Machine-learning estimates, not calculations

surrogate HSE06 gives Nb on Ti's site next to Si on Ti's site in rutile TiO2 a binding energy when E_F lies at the host's own trapped hole's level of 0.01 eV.
estimated HSE06 predicts that Li on Al's site next to Sr on Al's site in wurtzite AlN (remark: shallow levels aren't counted) has a +1/0 charge-state transition energy above the VBM of 0.88 eV.